Estimates from a network trained on simulations for real and hypothetical materials (not simulated directly).

| Compound | Symmetry | Functional | Remark | Estimated band gap with spin-orbit coupling [eV] |
|---|---|---|---|---|
| Ca₁₂LaMg₄Ga₅Ag₁₀ | Amm2, #38 | ML-r2SCAN | - | 0.00 |
| Mg₃PdGa intermetallic | Pmmn, #59 | ML-r2SCAN | - | 0.00 |
| BaBrF | P4/nmm, #129 | ML-HSE06 | - | 6.00 |
| Li₂Mg₂GaAlN₄ | P2₁, #4 | ML-HSE06 | - | 4.06 |
| HgTaVO₆ (mercury tantalum vanadium oxide) | P4₂nm, #102 | ML-HSE06 | - | 2.52 |
| Zn₃NdInO₅ (zinc neodymium indium oxide) | P3m1, #156 | ML-HSE06 | 4f levels left out | 1.90 |
| C22H32P2O5 | P1 | ML-HSE06 | - | 5.15 |
| Ir₂AuZn₈ intermetallic | C2/m, #12 | ML-r2SCAN | - | 0.00 |
| CuCd₂RhSe₄ (copper cadmium rhodium selenide) | I4̄, #82 | ML-HSE06 | - | 0.42 |
| Tl₁₂Se₃Cl₄O | P2₁/c, #14 | ML-HSE06 | - | 1.32 |
| LiICl₂ | P2₁/c, #14 | ML-r2SCAN+rVV10 | - | 1.90 |
| CsIBr₂ | R3̄m, #166 | ML-r2SCAN | - | 2.11 |
| RbMgCl3 | Pm-3m | ML-HSE06 | - | 6.09 |
| BaZnSi2S6 | Cc | ML-r2SCAN+rVV10 | - | 3.26 |
| BeCoSe₂ (beryllium cobalt selenide) | P4̄m2, #115 | ML-HSE06 | - | 2.41 |
| La₃InBi₂O₉ (lanthanum indium bismuth oxide) | P2₁/m, #11 | ML-HSE06 | - | 3.17 |
| Al₃Pt₇B₂ (aluminum platinum boride) | R3̄m, #166 | ML-r2SCAN | - | 0.00 |
| Hf3TiNb8Se24 | I4/mmm | ML-r2SCAN+rVV10 | - | 0.00 |
| Na₇MoPbF₁₂ (sodium molybdenum lead fluoride) | P3₂, #145 | ML-HSE06 | - | 3.75 |
| GaFeAs₄Pd₁₈ | P3̄1m, #162 | ML-r2SCAN | - | 0.00 |
| RaCuMn₂O₆ (radium copper manganese oxide) | P6₃/mmc, #194 | ML-r2SCAN+U | - | 1.39 |
| K₄Rb₂Li₂ZrTe₄Se₄ | C2/m, #12 | ML-HSE06 | - | 1.63 |
| Cs₂NbSCl₅ | I4mm, #107 | ML-HSE06 | - | 2.93 |
| La₇Pt₂Ag₂ intermetallic | Imm2, #44 | ML-r2SCAN | - | 0.00 |